Estimated by a model fitted to DFT

Within ML-predicted r²SCAN+rVV10, Ir(100) grown on BaB2Se6(001) (remark: this method failed a lab check: work of separation) is found to have an ideal work of separation of 2 J/m².

FeB(210) grown on TiIr3(100) was studied in ML-predicted r²SCAN+rVV10, where its ideal work of separation equals 4.5 J/m².

LaPt2(110) grown on CaHCl(001) was studied in ML-predicted r²SCAN+rVV10 (remark: this method failed a lab check: work of separation), where its ideal work of separation equals 0.5 J/m².

Within ML-predicted r²SCAN+rVV10, Ti(0001) grown on NaTmS2(10-14) (remark: this method failed a lab check: work of separation) is found to have an ideal work of separation of 1.9 J/m².

TaTe4(100) grown on Cu(110) was studied in ML-predicted r²SCAN+rVV10, where its ideal work of separation equals 1.3 J/m².

Within ML-predicted r²SCAN+rVV10, Cr3C2(101) grown on Mo2B(211) is found to have an ideal work of separation of 5.3 J/m².

Within ML-predicted r²SCAN+rVV10, Ga(001) grown on Zr3O(0001) is found to have an ideal work of separation of 3.2 J/m².

Within ML-predicted r²SCAN+rVV10, Pm-3m TmMg(100) on Pm-3m Ti3InN(100) is found to have an ideal work of separation of 2.6 J/m².

Within ML-predicted r²SCAN+rVV10, RuB2(100) grown on RhSi(110) is found to have an ideal work of separation of 3 J/m².

Within ML-predicted r²SCAN+rVV10, Al(111) grown on MoN(10-10) is found to have an ideal work of separation of 2.5 J/m².

Li2ZrF6(10-10) grown on Sr4P2O(101) was studied in ML-predicted r²SCAN+rVV10, where its ideal work of separation equals 0.5 J/m².

Within ML-predicted r²SCAN+rVV10, NbGa3(001) grown on TaAs(001) is found to have an ideal work of separation of 4.1 J/m².